ML-HSE gives WMo3Se4S4 (P3m1) a predicted band gap of 0.9 eV.
ML-HSE predicts that Cd3Re2V(AsO4)6 (R3) has a predicted band gap of 2.0 eV.
ML-HSE gives GeSiAs2 (P2/m) a predicted band gap of 1.5 eV.
ML-HSE predicts that PdN8H12S4 (P-1) has a predicted band gap of 2.2 eV.